Surrogate-model predictions for possibly hypothetical materials (not simulated directly).

We ran ML-r2SCAN+rVV10 on amorphous Si81Ta19 oxide (remark: a learned potential made the glass) and found that its average cation coordination number is 4.22.
We ran ML-r2SCAN+rVV10 on non-crystalline In0.62La0.31Si0.07O1.54 (remark: a learned potential made the glass) and found that its average cation coordination number is 5.73.
When non-crystalline Ta0.66Si0.22Hf0.12O2.33 is calculated with ML-r2SCAN+rVV10 (remark: a learned potential made the glass), the average cation coordination number is 5.26.
When amorphous Al60C22Sr18 oxide is calculated with ML-r2SCAN+rVV10 (remark: a learned potential made the glass), the average cation coordination number is 4.68.
When amorphous Ti36Sr31Hf21Zr12 oxide is calculated with ML-r2SCAN+rVV10 (remark: a learned potential made the glass), the average cation coordination number is 6.21.
When non-crystalline Zn0.59Ta0.41O1.61 is calculated with ML-r2SCAN+rVV10 (remark: a learned potential made the glass), the average cation coordination number is 4.94.
When non-crystalline Ti0.49Si0.27Hf0.24Ox is calculated with ML-r2SCAN+rVV10 (remark: a learned potential made the glass), the average cation coordination number is 5.22.
When non-crystalline silicon phosphorus aluminum oxynitride (Si0.62P0.29Al0.09O1.633N0.311) is calculated with ML-r2SCAN+rVV10 (remark: a learned potential made the glass), the average cation coordination number is 4.00.